Approximate values from a learned model (not simulated directly)

ML-r²SCAN gives AlN(000-1) with a Ta overlayer a γ_int of 2.1 J/m².

ML-r2SCAN+rVV10 gives KInGa2I4 in P2/m an effective mass of holes of 0.31 m₀.

ML-r²SCAN predicts that FeIr on amorphous SiO2 (remark: a learned potential made the glass; this method failed a lab check) has an effective gate work function φm,eff of 4.6 eV.

ML-r²SCAN gives Ba2Rh2As in C2/c an electrical resistivity at 300 K of 126 μΩ·cm.

ML-r²SCAN predicts that triclinic La2B8Cl15 in P-1, no. 2 has an effective mass of holes of 17 m₀.

ML-r2SCAN+rVV10 gives trigonal CaZr5N6 in P-3m1, no. 164 a K0 of 234 GPa.

ML-DD-r2SCANH with spin-orbit coupling gives orthorhombic K4O(SO4) in Cmc2_1, no. 36 a predicted energy gap of 5.7 eV.

ML-r2SCAN+U gives tetragonal Li2CaUF8 in I-4, no. 82 a K0 of 73 GPa.

ML-r²SCAN gives Ca2P2O7 in P21/c an electron effective mass m* of 0.5 m₀.

ML-r2SCAN+rVV10 predicts that Y-B metallic glass (34 at.% B, balance Y, ρ = 2.424 g/cm³) (remark: a learned potential made the glass) has an energy of formation from the elements of 0.0 eV per atom.

ML-RPBE gives orthorhombic Ni3Ir(010) in Pmmn, no. 59 a RPBE-calculated hydrogen adsorption energy ΔE_H* of -0.5 eV.

ML-r2SCAN+rVV10 predicts that tetragonal MgZnSe2(110) in I-42d, no. 122 (from the bulk band edges) has an ionization energy of 6.3 eV.

ML-r2SCAN+rVV10 with HSE06 band edges predicts that KO(010) with a Rh(111) overlayer (remark: this method failed a lab check) has an n-type Schottky barrier of 3.2 eV.

ML-r2SCAN+rVV10 gives amorphous lanthanum magnesium oxide (La0.71Mg0.29O1.355) (remark: a learned potential made the glass) a density of 5.7 g/cm^3.

ML-r2SCAN+rVV10 gives orthorhombic Tb7HfS12 in Pnnm, no. 58 a modulus of elasticity in shear of 45 GPa.

ML-r²SCAN predicts that the (102) surface plane of tetragonal Cd2Co3O6(O2) in I-42m, no. 121 has an ionization energy of 5.8 eV.